Crystal; Space group; Method; Efficiency of an ideal solar cell 0.5 μm thick by direct absorption [%]
monoclinic H5 I1 Na6; C2/m; ML-r2SCAN shifted to the HSE06 gap; 0.0
rhombohedral Cd1 Cr2 O6 Sn1; R3; ML-r2SCAN+U shifted to the HSE06 gap; 0.2
orthorhombic Mn1 O8 Pa1 Sb2; Cmmm; ML-r2SCAN+U shifted to the HSE06 gap; 12.7
Sb6S13; P21/m; ML-r2SCAN shifted to the HSE06 gap; 20.0
CsIrO(SO4); C2/c; ML-r2SCAN shifted to the HSE06 gap; 19.2
monoclinic As2 Co1 O8 P2 Sr8 V3; P2₁; ML-r2SCAN+U shifted to the HSE06 gap; 27.4
Ca6Lu2V2FeCo3O19; Cc; ML-r2SCAN+U shifted to the HSE06 gap; 11.4
YSbO3; C2/c; ML-r2SCAN shifted to the HSE06 gap; 0.0
NaLuW2S8; C2/c; ML-r2SCAN shifted to the HSE06 gap; 8.5
trigonal Fr2 Li12 Te7; P3̄; ML-r2SCAN shifted to the HSE06 gap; 1.8
Pr2NiCoO6; P21/c; ML-r2SCAN+U shifted to the HSE06 gap; 16.4
monoclinic La1 O3 Tm1; P2₁/m; ML-r2SCAN shifted to the HSE06 gap; 0.0